Surrogate-model predictions

Q: What does estimated r2SCAN+rVV10 give for molybdenum dioxide (100) (P2<sub>1</sub>/c) on a beryllium (0001) (P6<sub>3</sub>/mmc) substrate?
A: The work of separation is 2.08 J/m2.

Q: What does estimated r2SCAN+rVV10 give for Y<sub>2</sub>BiO<sub>2</sub> (001) (I4/mmm) on a niobium nitride (100) (Fm-3m) substrate?
A: The work of separation is 1.61 J/m2.

Q: What does estimated r2SCAN+rVV10 give for P6/mmm SrPd5(0001) on P63/mmc Nb2GaC(0001)?
A: The work of separation is 5.28 J/m2.

Q: What does estimated r2SCAN+rVV10 give for Fm-3m Cu(100) on R-3m Tl2O(0001) (remark: this method failed a lab check: work of separation)?
A: The work of separation is 1.19 J/m2.

Task: estimate the estimated r2SCAN+rVV10 result for the thallium (0001)/gallium phosphate (01−12) interface (remark: this method failed a lab check: a work of adhesion's change between two substrates).
Answer: work of separation 0.34 J/m2

Task: estimate the estimated r2SCAN+rVV10 result for ZrRu (110) (Pm-3m) on a K<sub>2</sub>PtS<sub>2</sub> (011) (Immm) substrate (remark: this method failed a lab check: work of separation).
Answer: work of separation 1.05 J/m2

Q: What does estimated r2SCAN+rVV10 give for indium nitride (10-10) (P6<sub>3</sub>mc) on a MgO<sub>2</sub>H<sub>2</sub> (0001) (P-3m1) substrate?
A: The work of separation is 0.76 J/m2.

Task: estimate the estimated r2SCAN+rVV10 result for niobium diboride (10-11) (P6/mmm) on a Bi<sub>4</sub>Te<sub>3</sub> (10-14) (R-3m) substrate (remark: this method failed a lab check: work of separation).
Answer: work of separation 1.19 J/m2

Q: What does estimated r2SCAN+rVV10 give for LaZn<sub>5</sub> (0001) (P6/mmm) on a Co<sub>2</sub>MnSn (111) (Fm-3m) substrate?
A: The work of separation is 3.54 J/m2.

Q: What does estimated r2SCAN+rVV10 give for MnIr (112) (P4/mmm) on a zirconium digermanide (001) (Cmcm) substrate?
A: The work of separation is 3.37 J/m2.

Task: estimate the estimated r2SCAN+rVV10 result for I4/mmm Gd2BiO2(101) on P-421c Pd4S(100).
Answer: work of separation 2.01 J/m2

Task: estimate the estimated r2SCAN+rVV10 result for Ti<sub>2</sub>AlN (0001) (P6<sub>3</sub>/mmc) on a mercury polonide (110) (Fm-3m) substrate.
Answer: work of separation 3.12 J/m2